formula	space group	method	remark	highest Γ-point phonon frequency [cm⁻¹]
Sr3Mn2HgAs2P2	P2_1, #4	ML-r²SCAN	without LO-TO splitting	298
lead disulfide	I4/mcm, #140	ML-r²SCAN	without LO-TO splitting	477